1. glassy Bi2O3-SiO2-GeO2-TiO2 (42.6 mol% SiO2, 5.9 mol% GeO2 and 4.4 mol% TiO2, balance Bi2O3): ML-r²SCAN+rVV10 (remark: a learned potential made the glass) E 54 GPa
2. CsSmSO (space group P63/mmc): ML-GW (G0W0@HSE06) (remark: 4f levels left out) estimated band gap E_g 4.53 eV
3. Ba5SrO6 (space group C2/m), Ba diffusion via vacancies, ion charge: 2, path: the easiest: ML-r²SCAN on a learned potential's paths migration energy 1.35 eV
4. amorphous Ti51Mg37K12 oxide: ML-r²SCAN+rVV10 (remark: a learned potential made the glass) energy of formation from the elements -3.15 eV/atom
5. CuAuGa2 (space group Fm-3m), (100) surface: ML-r2SCAN surface energy 0.55 J/m^2
6. LiBeN (space group P21/c), Mg_Li, growth conditions giving the lowest defect formation energy: ML-r²SCAN with HSE06 band edges (remark: further charges may be stable) defect formation enthalpy with the Fermi energy at midgap 0.09 eV
7. Fr4K2Rb2SiAs4 (space group Ibam), temperature: 300 K: ML-r²SCAN+rVV10 lattice thermal conductivity κ_l in the absence of isotopic disorder 0.36 W/mK
8. PrSn2 (201) (space group Cmmm): ML-PBEsol electron work function 3.74 eV
9. CaNi3Al2 (20-21) (space group P6/mmm): ML-r2SCAN surface energy 1.64 J/m^2
10. LuMg(100) on Te4O9(0001): ML-r²SCAN+rVV10 (remark: this method failed a lab check) ideal work of separation (W_sep) 5.73 J/m^2
11. BaPb2Si3O9 (space group C2/c): ML-r2SCAN bulk modulus K 51.2 GPa
12. SrAg3In6 (10-1) (space group P21/m): an ML model of the study of adsorption in HSE06 (starting from r²SCAN's structures) DFT-HSE06 adsorption energy of atomic oxygen 0.01 eV
13. P-3m1 MgCl2(0001) on P21/m Zn3Mo2O9(001): ML-r²SCAN+rVV10 with HSE06 band edges valence band offset (MgCl2 relative to Zn3Mo2O9) -1.65 eV
14. Sr3La5Zr10 (space group P213): ML-r2SCAN formation enthalpy 0.14 eV/atom
15. fcc gold, W in dilute solid solution: ML-r2SCAN solution energy relative to the elemental solute 2.44 eV
16. Ru2HfIn (space group P4/mmm): ML-r2SCAN formation enthalpy -0.50 eV/atom
17. crystalline NbZrN2 electrode on amorphous HfO2, interfacial oxygen 7 nm⁻²: ML-r2SCAN (remark: a learned potential made the glass; this method failed a lab check) WF_eff 4.67 eV
18. LiTaO3(10−10) with an Al3Sc(111) overlayer: ML-r²SCAN+rVV10 with HSE06 band edges n-SBH 0.79 eV
19. C10H8BrN (100) (space group P21/c): ML-r²SCAN+rVV10 surface energy 0.09 J/m^2
20. PtAl(100) on WS2(0001): ML-r²SCAN+rVV10 with HSE06 band edges (remark: this method failed a lab check) n-SBH 0.52 eV
21. HfTa2Sb (space group Cmcm): ML-r2SCAN ω_p 3.32 eV
22. PtICl (space group P-1): ML-r²SCAN+rVV10 electron effective mass m* 0.87 m_e
23. ScGaY2O6 (010) (space group Pmc21): ML-r2SCAN surface energy 1.43 J/m^2
24. ZrCu2As2 (space group I4/mmm): ML-r²SCAN+rVV10 bulk modulus K 127 GPa